We used a machine-learned model to estimate what the named method would give for every value below; these are not calculations or measurements. Some random noise has been added.

Result for H at an interstitial site at the interface between Ta2Si and Si(001) (remark: an idealized interface), ML-r²SCAN level, segregation energy (negative when the best interface site is more stable than a site inside the semiconductor): -1.00 eV.
ML-r²SCAN | the S_Si substitutional defect where ZrGe2 (C49) meets SiGe(001) (remark: an idealized interface) | energy of segregation (dopant at the optimal interface site minus dopant in the semiconductor) | about -1.17 eV
Method: ML-r²SCAN; property: segregation energy (energy change on moving the dopant from inside the semiconductor to its most stable interface site); structure: an interstitial vanadium atom placed at the a-Y2O3-on-Si(001) interface (remark: an idealized interface; a learned potential made the glass); value: -0.57 eV.
Within ML-r²SCAN, the segregation energy (best interface site versus semiconductor bulk, negative values favour pile-up) for interstitial Al at an interface site in the Ga/Ge(001) stack (remark: an idealized interface) comes to -2.61 eV.
ML-r²SCAN predicts the segregation energy (negative when the best interface site is more stable than a site inside the semiconductor) for the Si_Ge substitutional defect at the interface that Ge(001) forms with CoSi (remark: an idealized interface) to be -0.42 eV.
Using ML-r²SCAN, we find that the interfacial segregation energy (energy at the preferred interface site, taking the semiconductor interior as zero) for an extra N atom between lattice sites at the interface of Ge(111) with an overlayer of Cr3Ge (A15) (remark: an idealized interface) is about -1.9 eV.
We report the ML-r²SCAN segregation energy (negative when the best interface site is more stable than a site inside the semiconductor) for the S-on-Si substitution at the junction of Pt2Si and SiGe(001) (remark: an idealized interface) as -0.7 eV.
System: Sc at an interstitial site in the interfacial region of ScNi2Ga/Si(001) (remark: an idealized interface); functional: ML-r²SCAN; energy of segregation (dopant at the optimal interface site minus dopant in the semiconductor): -2.2 eV.
The segregation energy (final minus initial energy as the dopant leaves the semiconductor interior for the best interface site) for the Ni_i defect at the ScSi (CrB type)/SiGe(001) interface (remark: an idealized interface), according to ML-r²SCAN, is -2.18 eV.
With ML-r²SCAN, the best-site segregation energy (interface minus semiconductor interior) for the Nb3Au2/Ge(001) interface with a single As atom replacing Ge (remark: an idealized interface) is -0.9 eV.
Entry for an interface between GdSi2 and Si(110) containing As on the Si sublattice (remark: an idealized interface): ML-r²SCAN segregation energy = -1.7 eV.
Within the ML-r²SCAN approximation, the segregation energy (minimum dopant energy over interface sites minus its energy within the semiconductor) for an interface between Zr3Si2 (U3Si2 type) and Ge(110) containing the Mg_Ge substitutional defect (remark: an idealized interface) takes the value about -1.5 eV.
Next is Ta2C on Si(001) with an extra Ta atom between lattice sites at the interface (remark: an idealized interface), where ML-r²SCAN puts the interface segregation energy (lowest-energy interface site minus semiconductor bulk site) at -2.0 eV.
At the ML-r²SCAN level, the interface segregation energy (lowest-energy interface site minus semiconductor bulk site) for one Co atom in an interstitial position at the buried interface of ScP-covered Si(001) (remark: an idealized interface) is -2.3 eV.
Method: ML-r²SCAN; property: interfacial segregation energy (energy at the preferred interface site, taking the semiconductor interior as zero); structure: an extra H atom between lattice sites at the buried interface of TiGe2-covered Si(111) (remark: an idealized interface); value: -1.77 eV.
Checked the ML-r²SCAN energy of segregation (dopant at the optimal interface site minus dopant in the semiconductor) for the V2C/Si(001) interface with Ge on a host lattice site (remark: an idealized interface) and got about -0.19 eV.
